# Values estimated by a neural network for materials that may not exist

BaSnP2O8 [C2/m] by ML-r²SCAN → r2SCAN electronic dielectric constant 2.8
Sn [I41/amd], dilute Al dopant by ML-r²SCAN → enthalpy of solution from the pure element 0.4 eV